Within ML-r²SCAN, the (001) TlIr$_2$Sm$_5$ surface [I4/mcm] is found to have an electron work function of 3.6 eV.